{"formula": "amorphous Hf41Co33Y26 oxide", "xc": "ML-r²SCAN", "remark": "a learned potential made the glass", "static dielectric constant": 18.4}
{"formula": "amorphous Si42Zr31Al14Sr13 oxynitride with 44% N", "xc": "ML-r²SCAN", "remark": "a learned potential made the glass", "static dielectric constant": 13.5}
{"formula": "amorphous Si95Zr5 oxynitride with 60% N", "xc": "ML-r²SCAN", "remark": "a learned potential made the glass", "static dielectric constant": 7.38}
{"formula": "glassy (Ta2O5)0.481(SiO2)0.444(ZrO2)0.074", "xc": "ML-r²SCAN", "remark": "a learned potential made the glass", "static dielectric constant": 12.3}
{"formula": "amorphous Pb44Ga42Lu14 oxide", "xc": "ML-r²SCAN", "remark": "a learned potential made the glass", "static dielectric constant": 16.4}
{"formula": "glassy Sn18Ge34Si5Se43", "xc": "ML-r²SCAN", "remark": "a learned potential made the glass", "static dielectric constant": 26.5}
{"formula": "glassy Ta85C2N2H11 (2.010 g/cm3)", "xc": "ML-r²SCAN", "remark": "a learned potential made the glass", "static dielectric constant": 17.5}
{"formula": "glassy (ZrO2)0.904(Nb2O5)0.064(TeO2)0.032", "xc": "ML-r²SCAN", "remark": "a learned potential made the glass", "static dielectric constant": 24.1}
{"formula": "glassy (WO3)0.66(HfO2)0.34", "xc": "ML-r²SCAN", "remark": "a learned potential made the glass", "static dielectric constant": 11.1}
{"formula": "glassy Ge36Si20Sb44", "xc": "ML-r²SCAN", "remark": "a learned potential made the glass", "static dielectric constant": 24.5}
{"formula": "amorphous C65Si26H9 at 2.649 g/cm³", "xc": "ML-r²SCAN", "remark": "a learned potential made the glass", "static dielectric constant": 14.1}
{"formula": "glassy (HfO2)0.532(TiO2)0.266(SiO2)0.138(Y2O3)0.064", "xc": "ML-r²SCAN", "remark": "a learned potential made the glass", "static dielectric constant": 18.2}
{"formula": "glassy (TiO2)0.857(K2O)0.066(Nb2O5)0.033(BaO)0.044", "xc": "ML-r²SCAN", "remark": "a learned potential made the glass", "static dielectric constant": 26.1}
{"formula": "glassy Ge7As35Sb17P41", "xc": "ML-r²SCAN", "remark": "a learned potential made the glass", "static dielectric constant": 21.0}
{"formula": "amorphous La57Al31Ta12 oxide", "xc": "ML-r²SCAN", "remark": "a learned potential made the glass", "static dielectric constant": 19.9}
{"formula": "amorphous Zr52B24Nb24 oxide", "xc": "ML-r²SCAN", "remark": "a learned potential made the glass", "static dielectric constant": 18.5}